Q: What does ML-r²SCAN+rVV10 give for triclinic Si₁₄H₁₆I₂O₈Zn (P1̄)?
A: The κ_min is 0.599 W/m·K.

Task: estimate the ML-r2SCAN result for cubic ordered Al₀.₅Ga₀.₅FeNiAu (F4̄3m) (remark: probably metallic, and in good metals electrons carry most of the heat).
Answer: κ_min 0.773 W/m·K

Q: What does ML-r2SCAN give for BaSrCu8V2 (P6/mmm) (remark: probably metallic, and in good metals electrons carry most of the heat)?
A: The κ_min is 0.710 W/m·K.

Task: estimate the ML-r2SCAN result for WCrAu (Pmn21) (remark: probably metallic, and in good metals electrons carry most of the heat).
Answer: κ_min 0.736 W/m·K

Task: estimate the ML-r2SCAN result for monoclinic intermetallic Ta₃Ag₂Ru₂Pt₃ (P2/m) (remark: probably metallic, and in good metals electrons carry most of the heat).
Answer: κ_min 0.770 W/m·K

Q: What does ML-r2SCAN give for Sc2IrPt3Si4 (P-4m2) (remark: probably metallic, and in good metals electrons carry most of the heat)?
A: The κ_min is 0.88 W/m·K.

Q: What does ML-r2SCAN give for orthorhombic MgHg₂Se₂S (Cmc2₁)?
A: The κ_min is 0.394 W/m·K.

Q: What does ML-r²SCAN+U give for orthorhombic Ba₃VCuSbO₉ (F222)?
A: The κ_min is 0.97 W/m·K.